Surrogate-model predictions

monoclinic ZrO2, Na-Se pair (Na_Zr–Se_O)
functional: ML-predicted HSE06
pairing energy (positive if bound) for (Na_Zr-Se_O)^-3 from Na_Zr^-3 + Se_O^0: 0.64 eV

quartz-type GeO2, Al-Be pair (Al_Ge–Be_Ge)
functional: estimated HSE06
pairing energy (positive if bound) for (Al_Ge-Be_Ge)^+2 from Al_Ge^+1 + Be_Ge^+1: 1 eV

4H-SiC [P63mc], P on Si's site next to interstitial Fe
functional: surrogate HSE06
remark: shallow levels aren't counted
donor level (0/+1) above Ev: 3.08 eV

ordered Hf0.5Zr0.5O2 [Pc, #7], Na-N pair (Na_Zr–N_i), ordered alloy
functional: ML-predicted HSE06
pairing energy (positive if bound) for n-type limit, EF = Ec: -0.14 eV

C-type Y2O3, Ga-vacancy pair (Ga_Y–V_Y)
functional: estimated HSE06
remark: shallow levels aren't counted
acceptor level (-1/0) above Ev: 1.92 eV

MgO [Fm-3m, #225], As diffusing interstitially, rock-salt, net charge +5
functional: ML-r2SCAN
migration barrier: 3.11 eV

h-BN [P63/mmc, #194], Hf-Na pair (Hf_B–Na_B)
functional: ML-estimated HSE06
remark: shallow levels aren't counted
acceptor level (-1/0) above Ev: 2.21 eV

TaC [Fm-3m, #225], diffusion of the Sr_C-V_C complex, rock-salt
functional: ML-r2SCAN
migration barrier: 4.04 eV

monoclinic HfO2 [P21/c, #14], Sc-Cr pair (Sc_Hf–Cr_i)
functional: ML-predicted HSE06
pairing energy (positive if bound) for EF = Ev + Eg/2: 0.79 eV

zinc-blende AlAs, Fe-W pair (Fe_Al–W_Al)
functional: ML-estimated HSE06
remark: shallow levels aren't counted
double donor level (+1/+2) above Ev: 0.68 eV

diamond-cubic Ge, Al-O pair (Al_Ge–O_Ge)
functional: ML-predicted HSE06
remark: shallow levels aren't counted
donor level (0/+1) above Ev: 0.34 eV

zinc-blende InP, Sr-Zn pair (Sr_In–Zn_In)
functional: estimated HSE06
pairing energy (positive if bound) for (Sr_In-Zn_In)^0 from Sr_In^+1 + Zn_In^-1: 0.56 eV